Estimated by a model fitted to DFT

zinc-blende CdTe, Se atom occupying a Te site next to interstitial N by ML-estimated HSE06 (remark: shallow levels aren't counted) => +1/0 thermodynamic level (from VBM) 0.44 eV
bromellite (BeO), P on Be's site next to interstitial O by ML-HSE06 (remark: shallow levels aren't counted) => transition level above valence band (+1/-1) 4.94 eV
wurtzite AlN, W_Al-N_i complex by ML-estimated HSE06 => charge-conserving binding energy for W_Al(+2) + N_i(+1) → W_Al–N_i(+3) -0.1 eV
wurtzite ZnO, nearest-neighbour configuration of the Ba_Zn substitutional defect and Se substituting for O by ML-estimated HSE06 => pair binding energy for a Fermi level at the conduction band's bottom -0.14 eV
monoclinic Ga2O3, Mo_Ga-V_Ga pair by ML-HSE06 => binding energy (attraction positive) for Mo_Ga(+2) + v_Ga(0) → Mo_Ga–v_Ga(+2) 1.69 eV
bixbyite In2O3, nearest-neighbor pair of Ti on the In site and S in place of one O atom by surrogate HSE06 => binding energy when E_F lies at the conduction band's bottom 0.05 eV
4H-SiC (P6<sub>3</sub>mc), Si-site Be neighboring interstitial vanadium by ML-estimated hybrid DFT (HSE06) (remark: shallow levels aren't counted) => (+/0) charge transition level above the VBM 1.4 eV
monoclinic ZrO2 (P21/c), interstitial F directly beside a single Li interstitial by ML-predicted HSE06 (remark: shallow levels aren't counted) => distance of the +1/0 level below the conduction band 4.13 eV
zinc-blende GaP, nearest-neighbor pair of a Nb_Ga substitution and In substituting for Ga by ML-HSE06 => binding energy (positive if they attract) (Fermi level at mid-gap) 0.09 eV
monoclinic HfO2, Zr at a Hf site paired with a Hf_i interstitial by surrogate HSE06 (remark: shallow levels aren't counted) => energy of the 0/-1 transition above the valence band top 5.16 eV
SiGe, ordered as zinc blende (the real alloy is random), O_Si-Ge_i pair by ML-HSE06 => binding energy (positive if they attract) (O_Si(0) + Ge_i(0) → O_Si–Ge_i(0)) 2.54 eV
zinc-blende InP (F-43m), interstitial H next to interstitial vanadium (V, which isn't a vacancy) by ML-predicted HSE06 => binding energy (positive if they attract) (Fermi level at the conduction band's bottom) 1.15 eV
hexagonal La2O3 (P-3m1), one Zn atom in place of a host La atom immediately neighbouring substitutional Ca on the La site by surrogate HSE06 (remark: shallow levels aren't counted) => thermodynamic 0/-1 level above the valence band 1.01 eV
alpha-quartz SiO2 (P3221), nearest-neighbor pair of a Zn atom occupying a Si site and C substituting for Si by surrogate HSE06 => binding energy with pair and constituents neutral 1.32 eV
Hf0.5Zr0.5O2 in hafnia's polar orthorhombic form, with Hf and Zr in alternate (001) planes, F occupying one O site and the In-on-Hf substitution on neighbouring sites by estimated HSE06 => binding energy of the complex formed via F_O(+1) + In_Hf(-1) → F_O–In_Hf(0) 0.44 eV
zinc-blende ZnS (F-43m), substitutional C on the S site and Fe occupying one Zn site on neighbouring sites by ML-predicted HSE06 (remark: shallow levels aren't counted) => +1/0 charge-state transition energy above the VBM 0.52 eV
diamond cubic Si, C interstitial beside an Ag_Si substitution by estimated HSE06 (remark: shallow levels aren't counted) => thermodynamic charge transition level (+1/0) from the valence band 0.27 eV
rutile GeO2, Al in interstitial configuration carrying total charge +1 by surrogate r2SCAN => kinetic barrier to long-range diffusion 1.57 eV
wurtzite GaN (P63mc), empty N lattice site adjacent to the Ni interstitial by ML-predicted HSE06 => energy released by the reaction v_N(+1) + Ni_i(0) → v_N–Ni_i(+1) 0.97 eV
zinc-blende GaSb, nearest-neighbor pair of an extra, interstitial H atom and interstitial Cu by ML-HSE06 => binding energy (positive if they attract) (Cu_i(+1) + H_i(+1) → Cu_i–H_i(+2)) -0.07 eV
Cu2O (Pn-3m), diffusing Br interstitials [+1], cuprite by ML-predicted r2SCAN => migration energy 0.35 eV
Si2N2O (Cmc21), Nb at a site normally held by Si in the first coordination shell of an interstitial Cu atom by ML-predicted HSE06 => energy gain upon Nb_Si(+1) + Cu_i(+2) → Nb_Si–Cu_i(+3) -1.04 eV
InGaZnO4 (P2/m), Li on In's site next to interstitial Cr, an ordered alloy by ML-predicted HSE06 => binding energy (positive if they attract) (Li_In(-1) + Cr_i(+3) → Li_In–Cr_i(+2)) 3.46 eV
bulk 2H-WS2, +1 state of mobile interstitial Cr by ML-estimated r2SCAN => migration enthalpy 1.03 eV